At the ML-r2SCAN meta-GGA level, the ZrO2–Mo3Hf interface, interfacial oxygen 4.5 nm⁻² (remark: a learned potential made the glass) shows a work of adhesion W_ad for rigid separation of 3.62 J/m².
At the ML-r2SCAN meta-GGA level, the SiO2–HfSi3 interface (remark: a learned potential made the glass) shows a work of adhesion W_ad for rigid separation of 0.62 J/m².
At the ML-r2SCAN meta-GGA level, the Al2O3–Rh interface (remark: a learned potential made the glass) shows a work of adhesion W_ad for rigid separation of 1.39 J/m².
At the ML-r2SCAN meta-GGA level, the HfO2–Cr3Ca interface (remark: a learned potential made the glass) shows a work of adhesion W_ad for rigid separation of 2.87 J/m².